ML-HSE06 predicts that a-Al₀.₄₄La₀.₂₆Si₀.₂₅Y₀.₀₅Ox (remark: a learned potential made the glass) has an estimated gap with tail states of 5.52 eV.
ML-r2SCAN predicts that amorphous Sc38Ta23Si21La18 oxide (remark: a learned potential made the glass) has an estimated gap with tail states of 4.08 eV.
ML-HSE06 predicts that a-Ga–Ge–Sb–Te–S (6 at.% Ga, 33 at.% Ge, 5 at.% Sb, 31 at.% Te and 25 at.% S) (remark: a learned potential made the glass) has an estimated energy gap excluding band tails of 1.60 eV.
ML-r2SCAN+D3 predicts that a-Ge–As–Se–S (6 at.% Ge, 22 at.% As, 27 at.% Se and 45 at.% S) (remark: a learned potential made the glass) has an estimated energy gap excluding band tails of 2.00 eV.
ML-r2SCAN predicts that amorphous Y48Sr29S16Ti7 oxide (remark: a learned potential made the glass) has an estimated gap with tail states of 3.63 eV.
ML-r2SCAN+D3 gives a-Ge–Si–Se (6 at.% Ge, 16 at.% Si and 78 at.% Se) (remark: a learned potential made the glass) an estimated energy gap excluding band tails of 1.90 eV.
ML-r2SCAN gives a-Si₀.₆₅Sr₀.₂₄Al₀.₀₇Ti₀.₀₄Ox (remark: a learned potential made the glass) an estimated gap with tail states of 3.60 eV.
ML-r2SCAN+D3 gives amorphous Sb29Si20Ga15S20Se16 (remark: a learned potential made the glass) an estimated energy gap excluding band tails of 1.40 eV.
ML-r2SCAN+D3 predicts that a-Ga–As–Se–S (9 at.% Ga, 4 at.% As, 11 at.% Se and 76 at.% S) (remark: a learned potential made the glass) has an estimated energy gap excluding band tails of 1.78 eV.
ML-r2SCAN+D3 gives a-Si–Te (53 at.% Si and 47 at.% Te) (remark: a learned potential made the glass) an estimated energy gap excluding band tails of 1.31 eV.
ML-HSE06 gives a-Ga–Ge–As (43 at.% Ga, 22 at.% Ge and 35 at.% As) (remark: a learned potential made the glass) an estimated energy gap excluding band tails of 1.84 eV.
ML-HSE06 gives a-Si₀.₇₁Y₀.₂₄Sc₀.₀₅Ox (remark: a learned potential made the glass) an estimated gap with tail states of 5.86 eV.
ML-HSE06 predicts that amorphous titanium silicon oxynitride (Ti₀.₆₃Si₀.₃₇O₁.₈₅₄N₀.₀₉₈) (remark: a learned potential made the glass) has an estimated gap with tail states of 3.70 eV.
ML-r2SCAN+D3 gives a-Ge–Se (22 at.% Ge and 78 at.% Se) (remark: a learned potential made the glass) an estimated energy gap excluding band tails of 1.77 eV.
ML-r2SCAN+D3 gives amorphous As27Ge10S63 (remark: a learned potential made the glass) an estimated energy gap excluding band tails of 2.28 eV.
ML-r2SCAN+D3 gives a-Ge–As–Se (9 at.% Ge, 44 at.% As and 47 at.% Se) (remark: a learned potential made the glass) an estimated energy gap excluding band tails of 1.61 eV.